Surrogate-model predictions

When diffusion of interstitial chromium in orthorhombic yttrium(III) fluoride (q = +3) is calculated with ML-r2SCAN, the migration barrier is 1.88 eV.

We ran surrogate HSE06 on S on O's site next to a vacancy of O in alpha-Al2O3 (space group R-3c) and found that its binding energy (positive if they attract) (Fermi level at mid-gap) is 0.63 eV.

We ran surrogate HSE06 on a lutetium substitutional on hafnium neighboring a phosphorus substitutional on oxygen in monoclinic hafnium(IV) oxide (space group P21/c) (remark: shallow levels aren't counted) and found that its transition level above valence band (+2/+1) is 2.64 eV.

When the chlorine interstitial neighboring the copper interstitial in C-type scandium sesquioxide is calculated with ML-HSE06, the binding energy (positive if they attract) (between neutral defects) is 2.04 eV.